## Lu2AlGaO6 (Cm), at 300 K
ML-r²SCAN results
lattice thermal diffusivity: 3.49 mm²/s